Estimated by a model fitted to DFT

crystal & case & theory & result \\
\hline
α-Al2O3 & Cr interstitial as a nearest neighbour of one Sb atom in place of a host Al atom & surrogate HSE06 & binding energy (positive if they attract) (Fermi level at the valence band's top) -2.31 eV \\
polar orthorhombic HfO2 & nearest-neighbour pair of the Hf vacancy and B substituting for Hf & estimated HSE06 & binding energy associated with B_Hf(-1) + v_Hf(-1) → B_Hf–v_Hf(-2) 0.89 eV \\